Y2CoB6 (P6/mmm)
functional: ML-r2SCAN meta-GGA
450 nm reflectance: 41.8 %

Zr4GaTeSe2 (P2/m)
functional: ML-r2SCAN meta-GGA
450 nm reflectance: 39.6 %

Sc2Au4Al3Ge (P-4m2)
functional: ML-r2SCAN meta-GGA
450 nm reflectance: 50.7 %

Ni2Pd3Pt3 (Immm)
functional: ML-r2SCAN meta-GGA
450 nm reflectance: 66.4 %

YAg8 (I4/mmm)
functional: ML-r2SCAN meta-GGA
450 nm reflectance: 61.4 %

YNbSe (I4mm)
functional: ML-r2SCAN meta-GGA
450 nm reflectance: 41.4 %

Zr2YC6 (C2/m)
functional: ML-r2SCAN meta-GGA
450 nm reflectance: 41.0 %

Y4SiNi3As3Pd (Pmma)
functional: ML-r2SCAN meta-GGA
450 nm reflectance: 42.2 %

Sc2Ca3Ag (P4mm)
functional: ML-r2SCAN meta-GGA
450 nm reflectance: 48.7 %

BaCo2P2N (I4/mmm)
functional: ML-r2SCAN meta-GGA
450 nm reflectance: 32.3 %

Nb4CrIn2RhS12 (P6_3/mmc)
functional: ML-r2SCAN meta-GGA
450 nm reflectance: 36.1 %

NbAlV2Ni4 (P-42m)
functional: ML-r2SCAN meta-GGA
450 nm reflectance: 55.3 %

ZrTaMn (Fmmm)
functional: ML-r2SCAN meta-GGA
450 nm reflectance: 55.9 %

PdSSe4 (C2/m)
functional: ML-r²SCAN+rVV10
450 nm reflectance: 49.9 %

Ni5SiB (P4/nbm)
functional: ML-r2SCAN meta-GGA
450 nm reflectance: 54.9 %

NbMn2Rh (Ama2)
functional: ML-r2SCAN meta-GGA
450 nm reflectance: 56.9 %